Learned estimates of DFT results for known or invented materials (not calculations):

amorphous 39.3Al2O3–57.1HfO2–3.6Ta2O5 (mol%) by ML-r2SCAN with HSE06's shift (remark: a learned potential made the glass; this method failed a lab check) → estimated Tauc gap 5.4 eV
intermetallic Sc3ZnIn3Sn2 [P-62m] by ML-r2SCAN → plasma frequency 3.1 eV
amorphous Zr0.78Hf0.22O1.085N0.61 by ML-r2SCAN+rVV10 (remark: a learned potential made the glass) → formation energy -2.9 eV/atom
Ca5AsN5 [Pbcm] by ML-r2SCAN → mean electron effective mass 0.4 electron masses
amorphous 52.1ZnO–21.9ZrO2–21.9SnO2–4.2In2O3 (mol%) by ML-r2SCAN+rVV10 (remark: a learned potential made the glass) → formation energy -2.1 eV/atom
Rb5SiAs3 [P-6m2] by ML-r2SCAN+rVV10 → formation energy -0.5 eV per atom
β-Al1.5In0.25Ga0.25O3/β-Al0.5In0.25Ga1.25O3 on β-Ga2O3(010) by an ML model of a dielectric-dependent hybrid + SOC (remark: this method failed a lab check) → electron barrier from the first layer into the second -0.7 eV
silver scandium iridium oxide AgScIr2O6 [P-1], neutral vacant O site, O-rich conditions by ML-r2SCAN → formation energy 3.0 eV
CsCl-type YbPd(110)/B1 NaI(100) interface by ML-r2SCAN+rVV10 with HSE06 band edges (remark: this method failed a lab check) → electron barrier 1.0 eV
intermetallic Sc3PdGa5 [P-62m] by ML-r2SCAN → bulk modulus 104 GPa
zinc nickel fluoride Zn3Ni2F14 [R-3] by ML-r2SCAN → electronic permittivity by r2SCAN 3.8
Ag3B2Sb2P11 [C2/m] by ML-HSE06+D3 → estimated band gap 0.8 eV
tetragonal LaOF(001) deposited on orthorhombic BaCO3(100) by ML-r2SCAN+rVV10 (remark: this method failed a lab check) → work of separation 1.1 J/m²
Ba3CaB8O16 [Pba2] by ML-r2SCAN (remark: without LO-TO splitting) → highest zone-center phonon frequency 1576 cm⁻¹
ordered Cd0.8Zn0.2Te [R3m], interstitial H atom, at the allowed chemical potentials that minimize its formation energy by ML-r2SCAN+rVV10 with HSE06 band edges (remark: further charges may be stable) → formation energy with Fermi level in mid gap 1.9 eV
Ca3MgB8Ru4O24 [P-1] by ML-r2SCAN+U (remark: without LO-TO splitting) → highest zone-center phonon frequency 1345 cm⁻¹
BiScO3–PbTiO3 heterointerface, (001) orientation, at the in-plane lattice constant of PbHfO3 by an ML model of a dielectric-dependent hybrid + SOC (remark: this method failed a lab check) → hole barrier from the first layer into the second -0.3 eV
bilayer YBiS3 by ML-r2SCAN+rVV10 (remark: this method failed a lab check) → work of separation 0.28 J/m²
a-SiO2/a-HfO2 (oxide layer: 50% Hg + 50% Mg, 10.9×10¹⁴ cations/cm²) by ML-r2SCAN (remark: a learned potential made the glass; this method failed a lab check; the HfO2 is largely crystalline) → threshold shift -0.65 V
intermetallic Co2Pt [Immm] by ML-vdW-DF-cx → formation energy 0.0 eV per atom
Li6TeS2 [I4/mmm], (101) facet, from the bulk band edges by ML-r2SCAN → ionization potential 4.4 eV
monolayer SnS on Sb(0001) by ML-r2SCAN+rVV10 with HSE06 band edges (remark: this method failed a lab check) → electron barrier 1.1 eV
C8H14S4 [P-1] by ML-DD-RSH-CAM with spin-orbit coupling → estimated band gap 6.2 eV
intermetallic Ti7TaSn8 [Fm-3m] by ML-r2SCAN → resistivity at 300 K 90 μΩ cm